Surrogate-model predictions

At the surrogate r2SCAN+rVV10 level, P3121 IrGe4(10-10) on C2221 Y3TaO7(110) (remark: this method failed a lab check: work of separation) shows a work per unit area to separate the interface into two free surfaces of 1.6 J/m2.
According to surrogate r2SCAN+rVV10, Pt(111) on Al-ended Ti2AlC(0001) (211 MAX structure) (remark: this method has passed no lab check, and failed one on pairs that react) has a reversible work per unit area to separate the interface into two free surfaces of 4.92 J/m2.
At the surrogate r2SCAN+rVV10 level, C49-type HfSi<sub>2</sub> (111) with an Ag (001) overlayer (remark: this method has passed no lab check, and failed one on pairs that react) shows a reversible work per unit area to separate the interface into two free surfaces of 1.98 J/m2.
At the surrogate r2SCAN+rVV10 level, cubic Pd (100) covered by hexagonal TaGe<sub>2</sub> (10-10) shows a work per unit area to separate the interface into two free surfaces of 4.13 J/m2.
According to surrogate r2SCAN+rVV10, Pb(001) on PtSi(210) (MnP structure) (remark: this method has passed no lab check, and failed one on pairs that react) has a reversible work per unit area to separate the interface into two free surfaces of 1.37 J/m2.
At the surrogate r2SCAN+rVV10 level, P6/mmm YCo5(11-21) on Im-3m Cs(110) shows a work per unit area to separate the interface into two free surfaces of 1 J/m2.
According to surrogate r2SCAN+rVV10, cubic Pt (100) covered by hexagonal Tl (10-10) has a work per unit area to separate the interface into two free surfaces of 2.99 J/m2.
According to surrogate r2SCAN+rVV10, rhombohedral CuAlO<sub>2</sub> (01-12) covered by cubic BN (100) has a work per unit area to separate the interface into two free surfaces of 1.4 J/m2.
At the surrogate r2SCAN+rVV10 level, cubic YH<sub>2</sub> (110) covered by cubic HoTe (100) shows a work per unit area to separate the interface into two free surfaces of 1.11 J/m2.
At the surrogate r2SCAN+rVV10 level, orthorhombic ZnO<sub>2</sub>H<sub>2</sub> (101) covered by tetragonal ZrSiS (001) (remark: this method failed a lab check: work of separation) shows a work per unit area to separate the interface into two free surfaces of 0.55 J/m2.
At the surrogate r2SCAN+rVV10 level, Ta(110) on MoC(10−11) (tungsten carbide structure) (remark: this method has passed no lab check, and failed one on pairs that react) shows a reversible work per unit area to separate the interface into two free surfaces of 5.15 J/m2.
According to surrogate r2SCAN+rVV10, rhombohedral Ga<sub>2</sub>O<sub>3</sub> (10-11) covered by trigonal Ti<sub>3</sub>O (10-10) (remark: this method failed a lab check: work of separation) has a work per unit area to separate the interface into two free surfaces of 3.47 J/m2.